Properties predicted by machine learning (not calculations).

- Al₄(P₂S₆)₃ (space group #5), H substitutional on S, Δμ at the growth limit of lowest defect ΔH_f: ML-r²SCAN+rVV10 with HSE06 band edges (remark: further charges may be stable) E_form (E_F at midgap) 1.42 eV
- amorphous Si66Se34: ML-r²SCAN+D3 (remark: a learned potential made the glass) formation energy per atom -0.27 eV per atom
- Fe₂NbAl (space group #225), T = 300 K: ML-r2SCAN lattice thermal conductivity without isotope scattering 66 W m-1 K-1
- SrZnAsF (space group #129): ML-G0W0 with spin-orbit coupling predicted E_gap 1.68 eV
- Sn₃S₂ (space group #139), neutral vacant S site, S-rich conditions: ML-r²SCAN+rVV10 formation energy E_f 1.67 eV
- AgCuAl2S4 (space group I-4): ML-r2SCAN predicted E_gap 2.15 eV
- TlGeVBr₆ (space group #149): ML-r²SCAN+U+rVV10 electron effective mass m* 3.7 m₀
- Y₂Lu₂ZnSn₂O₁₀ (space group #11): ML-r2SCAN formation energy -2.92 eV per atom
- thulium/SiGe(001) Schottky contact: ML-r²SCAN with HSE06 band edges (remark: this method failed a lab check; 4f levels left out) E_c − E_F at the interface 0.20 eV
- amorphous silicon-arsenic-tellurium (13 at.% Si, 3 at.% As and 84 at.% Te): an ML model of a learned potential mass density ρ_m 5.21 g/cm^3
- β-In0.25Ga1.75O3/β-Al1.5Ga0.5O3 on β-Ga2O3(−201): an ML model of a dielectric-dependent hybrid + spin-orbit coupling (remark: this method failed a lab check) valence band discontinuity ΔE_v (positive if higher in β-In₀.₂₅Ga₁.₇₅O₃) 0.50 eV
- CuAlS2 (space group I-42d), Mg on Al's site, in the growth that favours it most: ML-r²SCAN with HSE06 band edges (remark: further charges may be stable) E_form (E_F at midgap) -0.24 eV